Estimates, from a fitted model

# ML-estimated bandgap [electron-volts]; ML-estimated bulk modulus [GPa]
Ca$_{2}$MnAg$_{1.86}$S$_{1.99}$Se$_{0.01}$O$_{2}$ 1.7 74
KH$_{6}$C$_{6}$S$_{0.96}$Se$_{0.04}$IO$_{4}$ 3.3 12.2
Cs$_{2.94}$La$_{0.06}$Bi 0.62 11.9
SnSrRb$_{2}$Se$_{4}$ (I222) 2.5 19.0
Cu$_{3}$Sc$_{4}$Sr$_{3}$O$_{12}$ 2.6 147
TiCd$_{2}$O$_{4}$ 3.4 144
Cu1.96Hg0.0792Zn0.9108Ge0.28Si0.74Se4 1.7 71
LiY(IO3)4 4.4 36.9
GdKSe$_{2}$ 3.1 38.0
Pd$_{0.99}$Pt$_{0.01}$O (P4$_{2}$/mmc) 0.9 177
BaEuCl5 3.6 33.3
P$_{0.92}$As$_{0.08}$Zn$_{2}$BiO$_{6}$ 3.3 88
LiP$_{2}$ 1.9 37.4
Hg2SbN3 (Cmc21) 0.9 84
BeHgSe2 (I-42d) 1.8 67
RbEr$_{2}$As$_{0.25}$Si$_{0.75}$S$_{7}$ 2.6 39.4
Ba$_{2}$P$_{2}$Te$_{2}$O$_{11}$ 4.6 51
SiAs$_{4}$Se$_{2}$I$_{4}$O$_{24}$ 3.9 40.7
Zn$_{4}$Al$_{2}$Ca$_{6}$Cl$_{4}$O$_{11}$ 4.8 85
Cu$_{1.8}$Ag$_{0.2}$ZnSnS$_{4}$ 1.5 69
Na$_{2}$AlLiSb$_{2}$ 1.1 29.2
CsI$_{0.2}$Cl$_{0.8}$O$_{4}$ (F$\bar{4}$3m) 5.2 14.3
Ba0.9Sr0.1CaC2O6 6.4 59
Al$_{0.91}$Ga$_{0.09}$As 2.2 74
FeGa$_{2.7}$Al$_{0.3}$ 0.39 101
Ga$_{2}$Te$_{1.38}$S$_{1.62}$ 2.1 38.2
Mo0.96W0.04Te2 0.9 38.0
LuGa$_{3}$S$_{6}$ 2.9 51
Ba$_{0.4}$Sr$_{0.6}$LaAlS$_{4}$ 3.4 52
Zn$_{7}$V$_{6}$H$_{4}$O$_{24}$ 2.9 84
CaSiGeSe5 2.1 35.5
SnScKS$_{4}$ 2.1 31.7